Surrogate-model predictions

- SiC in F-43m, indium migration by the interstitial mechanism, 3C, charge +3: ML-estimated HSE06 rate-limiting migration barrier 3.36 eV
- α-Al2O3 in R-3c, Si_Al-C_i complex: ML-HSE06 (remark: shallow levels aren't counted) ε(+5/+3) above the valence band maximum 1.52 eV
- CdTe in F-43m, O_Te bound to a nearest-neighbour Te vacancy in the +2 charge state, zinc-blende: ML-predicted r2SCAN migration enthalpy 1.44 eV
- baddeleyite-type HfO2, complex of O at a Hf site and Si substituting for Hf: ML-HSE06 complex binding energy for total charge +1 1.11 eV
- monoclinic ZrO2, nearest-neighbour configuration of the C-on-Zr substitution and W on the Zr sublattice: ML-estimated HSE06 neutral-state association energy 0.53 eV